Surrogate-model predictions for real and hypothetical materials (not simulated directly):

Formula; Symmetry; Functional; Remark; Result
glassy C65B26Y9 (density 2.455 g/cm³); -; ML-r²SCAN+rVV10; a learned potential made the glass; average bond distance 1.709 Å
Zr5Fe4Os; P4/mmm; ML-r2SCAN; -; second-order elastic constant C13 73 GPa
Cu3Pt12Sc; P4/mmm, #123; ML-r2SCAN; -; ε2 at 633 nm 22.7
Ga9Na2Cs; I-4m2, #119; ML-r²SCAN with spin–orbit coupling; -; CB spin splitting 5.2 meV
C20H24UF18O8; P-1, #2; ML-r²SCAN+rVV10; -; ν 0.315
Tl (0001)/TaSi2 (11−21); -; ML-r²SCAN+rVV10; this method failed a lab check; wetting angle θ 0 deg
Ni5AsS2; I4/mmm, #139; ML-r²SCAN+rVV10; -; transport spin polarization 17 %
ScNi2GeIr2; R3m, #160; ML-r2SCAN; -; wavelength of the dip in reflectivity 482 nm
Sc4Zr2Be3Hf19; Pmmm; ML-r2SCAN; -; ρ 10.8 g/cm³
Tl4Sr; Imma, #74; ML-r2SCAN; -; square root of the mean-square Fermi velocity 7.37 ×10⁵ m/s
CuMgSr4; P4/mmm, #123; ML-r2SCAN; -; ωp,min 3.04 eV
ZrCoGe; Pnma; ML-r2SCAN; -; unscreened Drude plasma energy 2.09 eV
GaNi2Si3; R-3m, #166; ML-r2SCAN; -; interconnect figure of merit ρλ 14.2 ×10⁻¹⁶ Ω m²
InSrP4; Immm, #71; ML-r2SCAN; -; second-order elastic constant C66 30.5 GPa
Pt4Ni7V3Mn3Ta6; P4mm, #99; ML-r2SCAN; -; largest sphere-integrated spin magnetisation 3.24 μB
NiCo4Zr5; P4/mmm, #123; ML-r2SCAN; -; cohesive energy per atom 5.54 eV/atom